Surrogate-model predictions for materials that may not exist (not simulated directly).

ML-r2SCAN+rVV10 run on ZnSiS3 in P21/m finished: F_vib including zero-point energy at 50 K = 48 meV per atom
ML-r2SCAN+rVV10 run on SrGa2Te2S2 in #66 finished: F_vib including zero-point energy at 50 K = 28 meV per atom
ML-DFT-r2SCAN run on CoIr7 in #123 finished: F_vib including zero-point energy at 50 K = 28 meV per atom
ML-DFT-r2SCAN run on Ba2SnF6 in #64 finished: F_vib including zero-point energy at 50 K = 33 meV per atom
ML-DFT-r2SCAN run on NiCoCrO4 in #91 finished: F_vib including zero-point energy at 50 K = 70 meV per atom
ML-r2SCAN+rVV10 run on Sr2Sb in #139 finished: F_vib including zero-point energy at 50 K = 15 meV per atom
ML-r2SCAN+rVV10 run on rubidium hexachlorotitanate(IV) in #225 finished: F_vib including zero-point energy at 50 K = 27 meV per atom
ML-DFT-r2SCAN run on nickel(II) tungstate in #13 finished: F_vib including zero-point energy at 50 K = 73 meV per atom